These calculated values have been blurred a little, so none is exact

1. BN in P63/mmc, interstitially diffusing Ge, q = 0, hexagonal, unpaired electrons: 2: approximate r2SCAN activation energy for migration (within the (0 0 1) plane) 0.33 eV
2. AlN, Sb_i [-1], wurtzite: approximate r2SCAN (remark: r2SCAN's barrier changed by +0.52 eV from the smaller supercell to the larger, so it may not be converged in the cell's size) migration energy (within the (0 0 1) plane) 2.6 eV